At the ML-r²SCAN+rVV10 level, amorphous Sb5Se47Te48 (remark: a learned potential made the glass) shows a formation energy per atom of 0.09 eV per atom.
At the ML-r²SCAN+rVV10 level, a-Si-Bi-Al-O (cation ratio Si:Bi:Al = 41:40:19) (remark: a learned potential made the glass) shows a formation energy per atom of -2.40 eV per atom.
At the ML-r²SCAN+rVV10 level, amorphous P41S59 (remark: a learned potential made the glass) shows a formation energy per atom of -0.14 eV per atom.
At the ML-r²SCAN+rVV10 level, a-(Sn0.79Ti0.13Hf0.08)O2 (remark: a learned potential made the glass) shows a formation energy per atom of -2.09 eV per atom.
According to ML-r²SCAN+rVV10, a-Hf-Si-Nb-O (cation ratio Hf:Si:Nb = 68:19:13) (remark: a learned potential made the glass) has a formation energy per atom of -3.44 eV per atom.
At the ML-r²SCAN+rVV10 level, a-Nb-Ti-Ge-O (cation ratio Nb:Ti:Ge = 67:26:7) (remark: a learned potential made the glass) shows a formation energy per atom of -2.88 eV per atom.
At the ML-r²SCAN+rVV10 level, amorphous phosphorus-carbon-nitrogen (48 at.% P, 42 at.% C and 10 at.% N, mass density 2.720 g cm⁻³) (remark: a learned potential made the glass) shows a formation energy per atom of 0.13 eV per atom.
According to ML-r²SCAN+rVV10, amorphous germanium-tellurium-sulfur (9 at.% Ge, 28 at.% Te and 63 at.% S) (remark: a learned potential made the glass) has a formation energy per atom of 0.00 eV per atom.